the (010) SrTa2Si4O14 surface in Pc, #7 (from the bulk band edges) was studied in ML-DFT-HSE06, where its ionization energy equals 9.2 eV.

Within ML-DFT-HSE06, the (11-1) InAl2P3 surface in Cc, #9 (from the bulk band edges) is found to have an ionization energy of 5.9 eV.